Neural-network predictions for materials that may not exist.

We ran ML-r2SCAN+rVV10 on Ir2Zn (space group P-3m1, #164) and found that its shear modulus G is 132 GPa.
When AgAlGeTe4 (space group I-4) is calculated with ML-r2SCAN+rVV10, the shear modulus G is 18 GPa.